Approximate values from a learned model for possibly hypothetical materials (not first-principles results).

With ML-r2SCAN+rVV10 with HSE06 band edges, we obtain for P42/mnm ZnSb2O6(100) on Fm-3m PbSe(100) a ΔE_v (film relative to the substrate) of -3.3 eV.
Calculations on the Ga impurity in Cu at T = 750 K with ML-r2SCAN yield a free energy of grain boundary segregation of -0.2 eV.
With ML-HSE06, we obtain for Ba4CoTa10O30 (space group Pnma, No. 62) a predicted band gap of 3.7 eV.
Calculations on CaSnO3/Y0.5La0.5ScO3 grown on LaScO3(001) with an ML model of a dielectric-dependent hybrid + SOC (remark: this method failed a lab check) yield a ΔE_v (first layer relative to the second layer) of -0.8 eV.
With ML-r2SCAN, we obtain for Ta23In8B2P6 (space group Fm-3m) a heat of formation of -0.4 eV/atom.
With ML-r2SCAN+rVV10, we obtain for Lu(HSeO3)(SeO3)·2H2O (space group P212121, No. 19) a hole eff. mass of 7 m0.
Calculations on GdScO3(110) (Pnma)/ZnIn2Te4(100) (I-4) with ML-r2SCAN+rVV10 with HSE06 band edges (remark: 4f levels left out) yield a ΔE_v (film relative to the substrate) of -1.6 eV.
With an ML model of a dielectric-dependent hybrid + SOC, we obtain for PbHf0.5Zr0.5O3/SrZrO3 grown on LaScO3(001) (remark: this method failed a lab check) a ΔE_c (second layer relative to the first layer) of 1.3 eV.
With ML-r2SCAN, quasi-harmonic to first order, we obtain for Tc2N (space group P-31m, No. 162) a direction-averaged linear expansion coefficient α_L(300 K) computed with the r2SCAN functional of 6 ppm/°C.
With ML-r2SCAN, we obtain for CuInHfS3 (space group P21/m, No. 11) a predicted band gap of 0.9 eV.
With an ML model of the study of adsorption in HSE06+D4 (starting from r2SCAN's structures), we obtain for the (101) V2SiSe5 surface (space group P21/m, No. 11) a HSE06-D4 adsorption energy of CO of -0.5 eV.
With ML-HSE06, we obtain for Ga on Ge's site in Sr2SnGeTe4 (space group R-3m) (remark: further charges may be stable) a (+1/0) level relative to the valence band maximum of 0.6 eV.